Task: estimate the ML-DFT-r2SCAN result for TcFe2B (C2).
Answer: compression modulus 225 GPa

Task: estimate the ML-DFT-r2SCAN result for Mg2ScIn (F-43m).
Answer: compression modulus 56 GPa

Task: estimate the ML-DFT-r2SCAN result for Ta13N16 (Pm-3n).
Answer: compression modulus 326 GPa

Task: estimate the ML-r2SCAN+rVV10 result for ZrCoGe2 (P1).
Answer: compression modulus 146 GPa

Task: estimate the ML-DFT-r2SCAN result for Nb12InPbSi4C6 (P-6).
Answer: compression modulus 189 GPa

Task: estimate the ML-DFT-r2SCAN result for Y2Ga2Se (R-3m).
Answer: compression modulus 79 GPa

Q: What does ML-DFT-r2SCAN give for TaCuBi2Sb4O13 (P21/c)?
A: The compression modulus is 41.8 GPa.

Q: What does ML-r2SCAN+rVV10 give for Rb7K2Pt2C4I5 (C2/m)?
A: The compression modulus is 20.5 GPa.

Q: What does ML-DFT-r2SCAN give for Ti2SnSiTe2 (P-4m2)?
A: The compression modulus is 69 GPa.

Q: What does ML-r2SCAN+rVV10 give for TlSi2Hg3Se6 (P-1)?
A: The compression modulus is 23.4 GPa.

Q: What does ML-DFT-r2SCAN give for MnPdRhS4 (Imma)?
A: The compression modulus is 98 GPa.

Q: What does ML-DFT-r2SCAN give for YZnNi2Ir2Ru (Cm)?
A: The compression modulus is 195 GPa.

Task: estimate the ML-DFT-r2SCAN result for Ni6Co3S8 (Imm2).
Answer: compression modulus 98 GPa

Q: What does ML-r2SCAN+U+rVV10 give for Th8Mg7Pd21O44 (Aem2)?
A: The compression modulus is 178 GPa.

Task: estimate the ML-r2SCAN+rVV10 result for In2TiTe4 (I-4).
Answer: compression modulus 25.3 GPa

Q: What does ML-DFT-r2SCAN give for SrPt2Cu3 (P6/mmm)?
A: The compression modulus is 128 GPa.